Surrogate-model predictions

film of cubic SrHg (111) on cubic YPt3 (111)
functional: ML-r2SCAN+rVV10
work of separation W_sep: 2.5 J/m2

film of α-Pa (110) on hexagonal LaGa2 (10-11)
functional: ML-r2SCAN+rVV10
work of separation W_sep: 2.47 J/m2

P4/mmm CoPt(101) on I41/amd WB(001)
functional: ML-r2SCAN+rVV10
work of separation W_sep: 4.45 J/m2

film of bcc Ta (100) on tetragonal CuAu (101)
functional: ML-r2SCAN+rVV10
work of separation W_sep: 3.78 J/m2

film of fcc Al (110) on cubic LuMg (100)
functional: ML-r2SCAN+rVV10
work of separation W_sep: 2.76 J/m2

film of tetragonal TiGa3 (112) on hexagonal Sr (0001)
functional: ML-r2SCAN+rVV10
work of separation W_sep: 1.69 J/m2

P-3m1 Ta2C(0001) on Pnma NiSi(011)
functional: ML-r2SCAN+rVV10
work of separation W_sep: 4.92 J/m2

MoB2 (01−12) (rhombohedral MoB2 structure)–Ir (001) interface
functional: ML-r2SCAN+rVV10
remark: this method has passed no lab check, and failed one on pairs that react
work of separation W_sep: 5.03 J/m2

RuB2 (210) (ruthenium diboride structure)–AgMg (110) interface
functional: ML-r2SCAN+rVV10
remark: this method has passed no lab check, and failed one on pairs that react
work of separation W_sep: 2.58 J/m2

film of monoclinic Ta2Te3 (20-1) on rhombohedral Ge4As2Te7 (0001)
functional: ML-r2SCAN+rVV10
remark: this method failed a lab check: work of separation
work of separation W_sep: 0.25 J/m2

Fm-3m Mg2Si(110) on P42/mnm ZnSb2O6(100)
functional: ML-r2SCAN+rVV10
work of separation W_sep: 2.85 J/m2

film of wurtzite-stannite Cu2MgSiSe4 (010) on cubic NaCl (100)
functional: ML-r2SCAN+rVV10
work of separation W_sep: 0.22 J/m2